Approximate values: calculated results with some random noise added.

The approximate r²SCAN+rVV10 data give the work of separation per unit area for an As (0001) (R-3m)/MgAl2Se4 (0001) (R-3m) junction (remark: this method failed a lab check: work of separation) as about 0.14 J/m2.
System: a Sc4C3 (110) (I-43d)/GeSe (100) (Pnma) junction; functional: approximate r²SCAN+rVV10; work of separation per unit area: about 2.56 J/m2.
Entry for a HfN (100) (Fm-3m)/Mo (100) (Im-3m) junction: approximate r²SCAN+rVV10 work of separation per unit area = about 6.41 J/m2.
For Re(0001) on WO2(111) (tugarinovite structure), the interface separation energy at the approximate r²SCAN+rVV10 level of theory is about 2.81 J/m2.
System: the Al2O3 (100) (β-gallia structure)/Pt (111) interface (remark: this method failed a lab check: a work of adhesion's change between two substrates); functional: approximate r²SCAN+rVV10; interface separation energy: about 0.47 J/m2.
The work of separation per unit area that approximate r²SCAN+rVV10 assigns to a BaMoO4 (001) (I4_1/a)/Sb2Se3 (100) (Pnma) junction is about 0.17 J/m2.
Here the interface separation energy for the LaGaO3 (120) (orthorhombic perovskite type)/Co (0001) interface (remark: the interface didn't stay intact; this method failed a lab check: a work of adhesion's change between two substrates) is given by approximate r²SCAN+rVV10 as about 1.6 J/m2.
The work of separation per unit area for a RuB2 (110) (Pmmn)/Fe3Al (100) (Fm-3m) junction, according to approximate r²SCAN+rVV10, is 4.07 J/m2.
Approximate r²SCAN+rVV10 | a Bi4Si3O12 (110) (I-43d)/InGaP2 (112) (P-4m2) [zincblende (110)] junction | work of separation per unit area | 0.83 J/m2
Checked the approximate r²SCAN+rVV10 interface separation energy for the LiF (001) (rock salt type)/Cr (110) interface (remark: this method failed a lab check: a work of adhesion's change between two substrates) and got 0.45 J/m2.
With the approximate r²SCAN+rVV10 functional, the work of separation per unit area for a PdS2 (001) (Pbca)/BaSnO3 (110) (Pm-3m) junction works out to about 0.21 J/m2.
What does approximate r²SCAN+rVV10 give for the work of separation per unit area of Pm-3m MgPd(110) on F-43m AlSb(110) (remark: this method failed a lab check: work of separation)? 0.93 J/m2.
The approximate r²SCAN+rVV10 data give the interface separation energy for the SrHfO3 (001) (orthorhombic perovskite type)/Ba (110) interface (remark: this method failed a lab check: a work of adhesion's change between two substrates) as about 0.82 J/m2.
Method: approximate r²SCAN+rVV10; property: work of separation per unit area; structure: an Ir (110) (Fm-3m)/Cu2S (102) (P4_32_12) junction (remark: this method failed a lab check: work of separation); value: about 3.1 J/m2.
The work of separation per unit area for a Ni3P (110) (I-4)/GaN (110) (F-43m) junction (remark: this method failed a lab check: work of separation), according to approximate r²SCAN+rVV10, is about 1.99 J/m2.
The approximate r²SCAN+rVV10 value of the work of separation per unit area for a LaMg (100) (Pm-3m)/ThCu2P2 (0001) (P-3m1) junction (remark: this method failed a lab check: work of separation) is about 2.59 J/m2.
